Estimates from a network trained on simulations (not first-principles results).

Calculations on selenium diffusing interstitially in CdAl4As4Se in Imm2 (path: the easiest) with ML-r²SCAN+rVV10 on a learned potential's paths yield a barrier height for migration of 0.67 eV. Calculations on Ta migration by the vacancy mechanism in Ta6Ga5 in P63/mmc (path: the easiest) with ML-r²SCAN on a learned potential's paths yield a barrier height for migration of 2.30 eV. Calculations on iodine vacancy migration in Ba5Ta4Cu6Si3I15O9 in P-1 (ion charge: -2, path: the easiest) with ML-r²SCAN on a learned potential's paths yield a barrier height for migration of 0.84 eV. Calculations on calcium diffusing interstitially in CaNb2O6 in Pbam (ion charge: 2, path: the easiest) with ML-HSE06 on a learned potential's paths yield a barrier height for migration of 2.24 eV. With ML-r²SCAN on a learned potential's paths, we obtain for antimony vacancy migration in TaSbO4 in Pnna (ion charge: 3, path: the easiest) a barrier height for migration of 1.81 eV. With ML-r²SCAN on a learned potential's paths, we obtain for N migration by the vacancy mechanism in Si2N in P42/mnm (path: the easiest) a barrier height for migration of 2.36 eV. With ML-r²SCAN on a learned potential's paths, we obtain for magnesium diffusing interstitially in Ca2MgSO6 in P2_1/c (ion charge: 2, path: the easiest) a barrier height for migration of 0.61 eV. Calculations on uranium vacancy migration in Cs2SrU3Se8 in R3m (ion charge: 1, path: the easiest) with ML-r²SCAN on a learned potential's paths yield a barrier height for migration of 1.44 eV. With ML-HSE06 on a learned potential's paths, we obtain for scandium vacancy migration in ScAuO3 in Pbcm (ion charge: 3, path: the easiest) a barrier height for migration of 2.11 eV. With ML-r²SCAN on a learned potential's paths, we obtain for indium vacancy migration in In3Pd in Pm-3m (path: the easiest) a barrier height for migration of 0.29 eV. With ML-r²SCAN on a learned potential's paths, we obtain for gold vacancy migration in Y2Au3Ga5 in Cmc2_1 (path: the easiest) a barrier height for migration of 1.68 eV. With ML-r²SCAN on a learned potential's paths, we obtain for O migration by the vacancy mechanism in ScGaO3 in Pnma (charge: -2, path: the easiest) a barrier height for migration of 0.63 eV. With ML-r²SCAN on a learned potential's paths, we obtain for N migration by the vacancy mechanism in NbN in P-62m (path: the easiest) a barrier height for migration of 3.40 eV. With ML-r²SCAN on a learned potential's paths, we obtain for iodine vacancy migration in La3Si2O8I in C2/c (ion charge: -1, path: the easiest) a barrier height for migration of 1.28 eV. Calculations on indium vacancy migration in In5P3S3 in Cm (ion charge: 1, path: the easiest) with ML-r²SCAN on a learned potential's paths yield a barrier height for migration of 1.02 eV. With ML-r²SCAN on a learned potential's paths, we obtain for Co migration by the interstitial mechanism in Co6Ir5 in C2/c (path: the easiest) a barrier height for migration of 0.62 eV. Calculations on C migration by the vacancy mechanism in Ti3VC4 in Pm-3m (path: the easiest) with ML-r²SCAN on a learned potential's paths yield a barrier height for migration of 3.71 eV. With ML-r²SCAN on a learned potential's paths, we obtain for oxygen vacancy migration in Ba3ScNp2O9 in Cm (ion charge: -2, path: the easiest) a barrier height for migration of 0.64 eV. Calculations on silicon vacancy migration in Ti2GeSi3 in C222_1 (path: the easiest) with ML-r²SCAN on a learned potential's paths yield a barrier height for migration of 0.49 eV. With ML-r²SCAN on a learned potential's paths, we obtain for N migration by the vacancy mechanism in TaNbSi2N6 in Cm (charge: -3, path: the easiest) a barrier height for migration of 1.75 eV. With ML-r²SCAN on a learned potential's paths, we obtain for Sr migration by the interstitial mechanism in Sr9VIn3Ga3Se5S15 in P-1 (charge: 1, path: the easiest) a barrier height for migration of 0.73 eV. With ML-HSE06 on a learned potential's paths, we obtain for europium vacancy migration in Eu2NiHfO6 in P2_1/c (ion charge: 2, path: the easiest) a barrier height for migration of 2.58 eV. With ML-HSE06 on a learned potential's paths, we obtain for Rb migration by the interstitial mechanism in RbErS2 in P63/mmc (charge: 1, path: the easiest) a barrier height for migration of 0.26 eV. Calculations on barium vacancy migration in Ba5P4 in Cmce (path: the easiest) with ML-HSE06 on a learned potential's paths yield a barrier height for migration of 0.78 eV.